Estimated by a model fitted to DFT

Q: What does estimated r2SCAN give for the S–vacancy pair moving on the O sublattice in zirconium dioxide (ZrO2) (space group P42/nmc, no. 137) (tetragonal, q = 0)?
A: The migration barrier is 3.38 eV.

Q: What does surrogate r2SCAN give for Co_i migration in silicon carbide (SiC) (space group F-43m, no. 216) (3C, q = 0)?
A: The migration barrier is 1.92 eV.

Task: estimate the surrogate HSE06 result for Ru migration by the interstitial mechanism in HfO2 (space group P21/c) (monoclinic, charge +2).
Answer: migration barrier 3.68 eV

Q: What does surrogate HSE06 give for the Ba–vacancy pair moving on the B sublattice in boron arsenide (BAs) (space group F-43m, no. 216) (zinc-blende, q = +2)?
A: The migration barrier is 3.78 eV.

Q: What does estimated HSE06 give for the S–vacancy pair moving on the O sublattice in scandia (Sc2O3) (space group Ia-3, no. 206) (bixbyite, q = 0)?
A: The migration barrier is 3.18 eV.

Task: estimate the ML-estimated r2SCAN result for Al_i migration in gallium(III) oxide (Ga2O3) (space group C2/m, no. 12) (β-phase, q = +1).
Answer: migration barrier 1.38 eV

Q: What does ML-predicted HSE06 give for I_i migration in tungsten disulfide (WS2) (space group P63/mmc, no. 194) (bulk 2H, q = -1)?
A: The migration barrier is 1.15 eV.

Task: estimate the estimated HSE06 result for Re_i migration in silicon (Si) (space group Fd-3m, no. 227) (diamond-cubic, q = 0).
Answer: migration barrier 1.61 eV

Q: What does estimated r2SCAN give for Pd migration by the interstitial mechanism in YF3 (space group Pnma) (orthorhombic, charge 0)?
A: The migration barrier is 0.78 eV.

Q: What does ML-r2SCAN give for Mn_i migration in cadmium telluride (CdTe) (space group F-43m, no. 216) (zinc-blende, q = 0)?
A: The migration barrier is 0.43 eV.

Q: What does ML-predicted r2SCAN give for Ta_i migration in molybdenum disulphide (MoS2) (space group P63/mmc, no. 194) (bulk 2H, q = 0)?
A: The migration barrier is 1.59 eV.

Q: What does estimated r2SCAN give for Sc migration by the interstitial mechanism in TiO2 (space group I41/amd) (anatase, charge +3)?
A: The migration barrier is 1.17 eV.

Q: What does estimated r2SCAN give for Re migration by the interstitial mechanism in SiO2 (space group P3221) (α-quartz, charge +2)?
A: The migration barrier is 0.89 eV.

Q: What does estimated HSE06 give for Bi_i migration in aluminum nitride (AlN) (space group P63mc, no. 186) (wurtzite, q = 0)?
A: The migration barrier is 1.36 eV.

Q: What does ML-predicted HSE06 give for interstitial vanadium diffusion in copper(I) oxide (Cu2O) (space group Pn-3m, no. 224) (cuprite, q = +3)?
A: The migration barrier is 0.66 eV.

Task: estimate the ML-estimated r2SCAN result for S migration by the interstitial mechanism in Y2O3 (space group Ia-3) (bixbyite, charge -2).
Answer: migration barrier 1.66 eV

Q: What does ML-predicted r2SCAN give for W_i migration in aluminum oxide (Al2O3) (space group R-3c, no. 167) (corundum, q = +6)?
A: The migration barrier is 4.76 eV.

Q: What does ML-predicted r2SCAN give for Lu_i migration in zinc telluride (ZnTe) (space group F-43m, no. 216) (zinc-blende, q = +3)?
A: The migration barrier is 1.34 eV.

Q: What does surrogate r2SCAN give for Fe_i migration in yttrium oxyfluoride (YOF) (space group R-3m, no. 166) (rhombohedral, q = 0)?
A: The migration barrier is 1.66 eV.

Q: What does estimated HSE06 give for Pd_i migration in LAO (LaAlO3) (space group R-3c, no. 167) (rhombohedral, q = +3)?
A: The migration barrier is 2.25 eV.

Task: estimate the surrogate r2SCAN result for the C–vacancy pair moving on the Se sublattice in zinc selenide (ZnSe) (space group F-43m, no. 216) (zinc-blende, q = 0).
Answer: migration barrier 1.96 eV

Q: What does ML-estimated HSE06 give for Fe_i migration in beryllium oxide (BeO) (space group P63mc, no. 186) (wurtzite, q = +2)?
A: The migration barrier is 1.35 eV.

Q: What does ML-predicted HSE06 give for Sb_i migration in zirconium silicate (ZrSiO4) (space group I41/amd, no. 141) (zircon-type, q = +3)?
A: The migration barrier is 1.46 eV.

Task: estimate the estimated r2SCAN result for Co_i migration in lithium tantalate (LiTaO3) (space group R3c, no. 161) (rhombohedral, q = +1).
Answer: migration barrier 1.24 eV